{"formula": "CaBa6Zn6", "sg": "Immm, no. 71", "xc": "ML-r²SCAN", "density of electronic states at ε_F [per eV per atom]": 0.78}
{"formula": "Sc2CuAg3", "sg": "P4mm, no. 99", "xc": "ML-r²SCAN", "density of electronic states at ε_F [per eV per atom]": 0.348}
{"formula": "BaZnFe13Pd14", "sg": "P4/mmm, no. 123", "xc": "ML-r²SCAN", "density of electronic states at ε_F [per eV per atom]": 0.660}
{"formula": "Bi2NiB2", "sg": "C2/m, no. 12", "xc": "ML-r²SCAN", "density of electronic states at ε_F [per eV per atom]": 0.291}
{"formula": "Sc2MnSb", "sg": "Cmcm", "xc": "ML-r²SCAN", "density of electronic states at ε_F [per eV per atom]": 0.586}
{"formula": "Y6RuPt5", "sg": "P21/m, no. 11", "xc": "ML-r²SCAN", "density of electronic states at ε_F [per eV per atom]": 0.484}
{"formula": "Sc3CoC3", "sg": "Pm, no. 6", "xc": "ML-r²SCAN", "density of electronic states at ε_F [per eV per atom]": 0.357}
{"formula": "Fe2PC", "sg": "P63/mmc, no. 194", "xc": "ML-r²SCAN", "density of electronic states at ε_F [per eV per atom]": 0.380}
{"formula": "Hf6AuN4", "sg": "Cmcm, no. 63", "xc": "ML-r²SCAN", "density of electronic states at ε_F [per eV per atom]": 0.316}
{"formula": "Ba3Ni2Si2", "sg": "C2/m, no. 12", "xc": "ML-r²SCAN", "density of electronic states at ε_F [per eV per atom]": 0.678}
{"formula": "La27Sc8Sb7Au7Se8", "sg": "P21/m, no. 11", "xc": "ML-r2SCAN+rVV10", "density of electronic states at ε_F [per eV per atom]": 0.622}
{"formula": "Si3Rh", "sg": "Immm", "xc": "ML-r²SCAN", "density of electronic states at ε_F [per eV per atom]": 0.306}
{"formula": "Eu2AuIn2As3", "sg": "P63/mmc, no. 194", "xc": "ML-r²SCAN", "density of electronic states at ε_F [per eV per atom]": 0.109}
{"formula": "PrHfSi", "sg": "P63/mmc, no. 194", "xc": "ML-r²SCAN", "density of electronic states at ε_F [per eV per atom]": 0.84}
{"formula": "Li2PdH3", "sg": "Cmcm, no. 63", "xc": "ML-r²SCAN", "density of electronic states at ε_F [per eV per atom]": 0.102}
{"formula": "OsPt2Al3", "sg": "P4/mmm, no. 123", "xc": "ML-r²SCAN", "density of electronic states at ε_F [per eV per atom]": 0.219}
{"formula": "SrAuGa5", "sg": "P4/mmm, no. 123", "xc": "ML-r²SCAN", "density of electronic states at ε_F [per eV per atom]": 0.371}
{"formula": "RuPd2N3", "sg": "P4/mmm, no. 123", "xc": "ML-r²SCAN", "density of electronic states at ε_F [per eV per atom]": 0.447}
{"formula": "ScHf3Ir2", "sg": "Pmc21, no. 26", "xc": "ML-r²SCAN", "density of electronic states at ε_F [per eV per atom]": 0.77}
{"formula": "HoCu4Pt", "sg": "F-43m, no. 216", "xc": "ML-r²SCAN", "density of electronic states at ε_F [per eV per atom]": 0.605}
{"formula": "CaLaZnAu", "sg": "Pmc21", "xc": "ML-r²SCAN", "density of electronic states at ε_F [per eV per atom]": 0.713}
{"formula": "NbPd4Ir4", "sg": "I4/mmm, no. 139", "xc": "ML-r²SCAN", "density of electronic states at ε_F [per eV per atom]": 0.91}
{"formula": "Ta16TiMn3Ni3Pt", "sg": "P4/mbm, no. 127", "xc": "ML-r²SCAN", "density of electronic states at ε_F [per eV per atom]": 0.76}
{"formula": "Hf7Nb8Fe32Ni", "sg": "Immm, no. 71", "xc": "ML-r²SCAN", "density of electronic states at ε_F [per eV per atom]": 0.641}